Output of a DFT surrogate (not calculations):

[ML-r2SCAN] HoCo3O6 (holmium cobalt oxide) [#12], temperature: 300: isotropic average of the lattice thermal conductivity tensor at 300 K without isotopic disorder (phonon Boltzmann equation, r2SCAN meta-GGA) = 31.8 W m-1 K-1
[ML-r²SCAN+rVV10] film of TbPO4(110) [I41/amd] on Cu3NbS4(100) [P-43m], coincidence cell 2 (remark: this method failed a lab check): interfacial work of separation = 0.57 J m⁻²
[ML-r²SCAN+rVV10] glassy SiO2-Li2O (molar ratio 90.1:9.9) (remark: a learned potential made the glass): material density = 2.26 g cm⁻³
[ML-r2SCAN] Sr2IrSi (strontium iridium silicide) [#160], (01-12) surface: r2SCAN-calculated hydrogen adsorption energy ΔE_H = -0.73 eV